Estimates for ideal, clean interfaces

According to estimated r2SCAN+rVV10, a monoclinic GdTaO4(001)/rhombohedral IrF3(01-12) junction has a work of separation W_sep of 1.9 J m⁻².
According to estimated r2SCAN+rVV10, a cubic OsSi(110)/cubic Li2AgSb(110) junction has a work of separation W_sep of 1.9 J m⁻².
According to estimated r2SCAN+rVV10, Fd-3m LaRu2(100) on Fm-3m Co(100) has a work of separation W_sep of 3.6 J m⁻².
At the estimated r2SCAN+rVV10 level, a tetragonal Sr4P2O(001)/tetragonal Ba2ZrO4(001) junction shows a work of separation W_sep of 0.7 J m⁻².
At the estimated r2SCAN+rVV10 level, a cubic PdCu3(100)/rhombohedral Ga2O3(01-12) junction (remark: this method failed a lab check: work of separation) shows a work of separation W_sep of 1.7 J m⁻².
According to estimated r2SCAN+rVV10, a hexagonal Cd(10-11)/cubic NiO(100) junction (remark: this method failed a lab check: work of separation) has a work of separation W_sep of 0.8 J m⁻².
At the estimated r2SCAN+rVV10 level, a tetragonal GeO2(101)/rhombohedral SnSb2Te4(0001) junction shows a work of separation W_sep of 0.3 J m⁻².
At the estimated r2SCAN+rVV10 level, a cubic PrPt2(110)/orthorhombic LaCrO3(001) junction (remark: this method failed a lab check: work of separation) shows a work of separation W_sep of 2.5 J m⁻².
According to estimated r2SCAN+rVV10, P63/mmc NiSb(10-11) on Fm-3m Al(100) has a work of separation W_sep of 3 J m⁻².
According to estimated r2SCAN+rVV10, Ca(001) on B-ended MgB2(0001) (aluminium diboride structure) (remark: this method has passed no lab check, and failed one on pairs that react) has a work of separation W_sep of 3.4 J m⁻².
At the estimated r2SCAN+rVV10 level, a cubic Pt(110)/cubic K(111) junction shows a work of separation W_sep of 2 J m⁻².
According to estimated r2SCAN+rVV10, Fd-3m LaPt2(111) on F-43m ZnS(110) (remark: this method failed a lab check: work of separation) has a work of separation W_sep of 1.6 J m⁻².
At the estimated r2SCAN+rVV10 level, an orthorhombic YScO3(110)/orthorhombic PtF4(100) junction shows a work of separation W_sep of 2.7 J m⁻².
According to estimated r2SCAN+rVV10, a tetragonal Y2BiO2(001)/cubic TbHg(111) junction has a work of separation W_sep of 2.2 J m⁻².
At the estimated r2SCAN+rVV10 level, Fd-3m LaNi2(100) on Fm-3m LaMg3(100) shows a work of separation W_sep of 2.4 J m⁻².
At the estimated r2SCAN+rVV10 level, a tetragonal TiAl(001)/cubic MnO(100) junction (remark: this method failed a lab check: work of separation) shows a work of separation W_sep of 2.9 J m⁻².
At the estimated r2SCAN+rVV10 level, a cubic HoTl(111)/orthorhombic ScSi(010) junction shows a work of separation W_sep of 1.9 J m⁻².
According to estimated r2SCAN+rVV10, a cubic NbO(110)/cubic Pd(111) junction has a work of separation W_sep of 2.9 J m⁻².
According to estimated r2SCAN+rVV10, an orthorhombic CaPtO3(001)/cubic NaI(100) junction has a work of separation W_sep of 0.8 J m⁻².
At the estimated r2SCAN+rVV10 level, Sb(0001) deposited on Nb2O5(111) (remark: this method failed a lab check: a work of adhesion's change between two substrates) shows a work of separation W_sep of 0.3 J m⁻².
At the estimated r2SCAN+rVV10 level, a hexagonal Sr(0001)/trigonal SrMg2Sb2(10-11) junction (remark: this method failed a lab check: work of separation) shows a work of separation W_sep of 0.7 J m⁻².
At the estimated r2SCAN+rVV10 level, P6422 TaSi2(10-10) on F-43m CuCl(110) (remark: this method failed a lab check: work of separation) shows a work of separation W_sep of 1.9 J m⁻².
At the estimated r2SCAN+rVV10 level, a W(110) [Im-3m]/hexagonal ZnS(0001)B junction (remark: this method failed a lab check: work of separation) shows a work of separation W_sep of 2.1 J m⁻².
At the estimated r2SCAN+rVV10 level, In(101) deposited on rutile-structured GeO2(101) (remark: this method failed a lab check: a work of adhesion's change between two substrates) shows a work of separation W_sep of 1.3 J m⁻².